# ML estimates for materials that may not exist (not simulated directly)

ML-DFT (r2SCAN) run on cubic RbY3F10 (space group #225) finished: zero-point energy = 46.9 meV/atom
ML-DFT (r2SCAN) run on triclinic Y2CuB8As6O19 (space group #1), at 300 K finished: median vg of heat-carrying phonons = 2.56 km/s
ML-DFT (r2SCAN) run on rhombohedral Na3SI (space group #146) finished: refraction index = 1.79
ML-r2SCAN+rVV10 run on tetragonal ordered Rb1.5K0.5O (space group #115), at 300 K finished: 4ph percentage of the scattering rate of heat-carrying modes = 17.0
ML-hybrid DFT (HSE06) run on orthorhombic GdHfSbO6 (space group #33) finished: maximum local magnetic moment = 6.9 μ_B
ML-DFT (r2SCAN) run on SrY2O4 (space group Pnma), at 300 K finished: median phonon scattering time for heat-carrying modes = 5.6 ps
ML-DFT (r2SCAN) run on trigonal Nb4Co8P3Ir (space group #164) finished: inverse volume compressibility = 238 GPa
ML-r2SCAN+rVV10 run on Im-3m Li(100) on Fm-3m Au(100) finished: work function of Li minus that of Au = -2.16 eV
ML-DFT (r2SCAN) run on hexagonal Ti2PdN (space group #194) finished: spectral reflectance R(λ) at 450 nm = 50.7 %
ML-r2SCAN+rVV10 run on tetragonal In3SbS2 (space group #139) finished: solar absorptance of an opaque sample = 46.1 %
ML-DFT (r2SCAN) run on monoclinic Nd3SbO3 (space group #12) finished: ionic contribution to the dielectric constant = 15.7
ML-r2SCAN+rVV10 run on orthorhombic Mg9Be3Te8S4 (space group #44) finished: net magnetic moment μ = 0.000 Bohr magnetons per atom